# A fitted model's guesses for materials that may not exist

Li1 Pd3 in No. 221, neutral vacancy on the lithium sublattice (V_Li), Li-rich limit by ML-r²SCAN -> ΔE_f 2.33 eV
Ba12 Ga5 In1 in No. 71, neutral vacancy on the indium sublattice (V_In), In-rich limit by ML-PBEsol -> ΔE_f 1.26 eV